Task: estimate the ML-RPBE result for a (30-2) slab of La11O8S8 [C2].
Answer: adsorption energy of N by RPBE -0.4 eV

Q: What does ML-DFT (r2SCAN) give for a (100) slab of SrWGa [Pnma]?
A: The work function is 2.4 eV.

Q: What does ML-DFT (r2SCAN) give for a-Ge29As9Se62 (at.%) (remark: a learned potential made the glass)?
A: The static dielectric constant is 9.

Q: What does ML-r²SCAN+rVV10 give for Ta(100) (Im-3m) deposited on KCuO2(110) (Cmcm) (remark: this method failed a lab check)?
A: The work of separation is 5.3 J/m².

Q: What does ML-DFT (r2SCAN) give for a (112) slab of Ba2PdGaSe2 [P4/nmm]?
A: The surface energy is 0.4 J/m2.

Task: estimate the ML-r²SCAN+D3 result for a-As20Sb13Te21Se46 (at.%) (remark: a learned potential made the glass).
Answer: estimated gap without tail states 1.3 eV

Task: estimate the ML-DFT (r2SCAN) result for a neutral O-site vacancy (V_O) in strontium diarsenate (Sr2As2O7) [C2/m] (in the oxygen-rich limit).
Answer: defect formation energy 2.3 eV

Task: estimate the ML-DFT (r2SCAN) result for GdGa3O6 [R-3c] (remark: without LO-TO splitting).
Answer: top optical phonon 709 cm-1

Task: estimate the ML-r²SCAN+rVV10 result for KGaO2 [I-42d].
Answer: shear modulus 30 GPa

Task: estimate the ML model of a dielectric-dependent hybrid + spin-orbit coupling result for PbTiO3/AgTaO3 on AgNbO3(001) (remark: this method failed a lab check).
Answer: hole barrier from the first layer into the second 0.5 eV

Task: estimate the ML-DFT (r2SCAN) result for Y2AsSe [C2/m].
Answer: shear modulus 53 GPa

Q: What does ML-DFT (PBEsol) give for Ta6GaBi [Pm-3]?
A: The shear modulus is 40 GPa.